Task: estimate the ML-r²SCAN result for CoMo2AlS6 (R-3).
Answer: bulk modulus 108 GPa

Q: What does ML-r²SCAN give for Na2PbF6 (sodium hexafluoroplumbate) (#162)?
A: The electronic permittivity is 2.12.

Task: estimate the ML model of a dielectric-dependent hybrid + spin-orbit coupling result for Sr0.5Pb0.5ZrO3/Y0.5Bi0.5ScO3 on PbSnO3(001) (remark: this method failed a lab check).
Answer: electron barrier from the first layer into the second -0.22 eV

Q: What does ML-r²SCAN give for Mg2InSiOsPt3(110) surface (#121)?
A: The surface energy is 1.42 J/m².

Task: estimate the ML-r²SCAN+rVV10 result for Mg5TeS4 (I-4m2).
Answer: static permittivity 6.7

Q: What does ML-r²SCAN, with HSE06's ε∞ give for GdSbO4 (#15)?
A: The static permittivity is 14.7.

Q: What does ML-r²SCAN give for a NiGe/AlGaN2(000-1) Schottky junction?
A: The interface energy is 2.03 J/m².

Task: estimate the ML-r²SCAN+rVV10 result for ordered MgTe0.75Se0.25 (#160).
Answer: energy of formation -1.13 eV per atom

Q: What does an ML model of a learned potential give for amorphous Se91Ti9 oxide?
A: The density is 3.76 g/cm³.

Q: What does ML-r²SCAN+rVV10 give for In6Co9Ni2Pd4Au3 (#12)?
A: The estimated band gap is 0.00 eV.

Q: What does ML-r²SCAN and r²SCAN+rVV10 give for Ca2P2Se6 (C2/m)?
A: The static permittivity is 8.6.

Task: estimate the ML-r²SCAN+rVV10 result for Al-Hf-Si-O-N glass (cation ratio Al:Hf:Si = 64:24:12, N/(N+O) = 0.5) (remark: a learned potential made the glass).
Answer: formation energy -2.31 eV/atom

Task: estimate the ML-r²SCAN result for Pt3Ni on amorphous SiO2 (remark: a learned potential made the glass; this method failed a lab check).
Answer: effective work function 5.01 eV

Q: What does ML-r²SCAN give for Pu6Al2In3Ga8Ni2 (#1)?
A: The plasma frequency is 1.50 eV.

Task: estimate the ML-r²SCAN+rVV10 with HSE06 band edges result for orthorhombic BaCl2(001) contacted by hexagonal Zr5Si3(0001) (remark: this method failed a lab check).
Answer: electron barrier 1.22 eV

Q: What does ML-r²SCAN+rVV10 with HSE06 band edges give for the LaGaO3(120)–Co(0001) interface?
A: The electron barrier is 2.36 eV.